* LaBiIrO6 (P-31c): ML-r2SCAN elastic constant (C33) 121 GPa
* Ag1 S1 Sn1 Te3 (Pnma): ML-r2SCAN+rVV10 resistivity times mean free path along worst axis 122 ×10⁻¹⁶ Ω m²
* Cu4Au3Ga (P4/mmm): ML-r2SCAN resistivity times mean free path along worst axis 11.3 ×10⁻¹⁶ Ω m²
* AgSb (Cmcm): ML-r2SCAN+rVV10 elastic constant (C11) 111 GPa
* ZnVCrO$_{4}$ (C2/c): ML-r2SCAN+U and HSE06 strongest infrared line's intensity 1065 km/mol
* Ho(IO$_{3}$)$_{3}$ (P2$_{1}$/c): ML-r2SCAN shifted to the HSE06 gap birefringence at 589 nm 0.118
* ScInGaAg2HS6 (P1): ML-r2SCAN Young's modulus 40.8 GPa
* CaSnTe$_{2}$ (R$\bar{3}$m): ML-r2SCAN+rVV10 Young's modulus 66 GPa